crystal  space group  functional  electronic permittivity
Ac₄Pb₃O₉  R32  ML-r2SCAN0  4.1
cadmium indium telluride  I4̄  ML-HSE06  8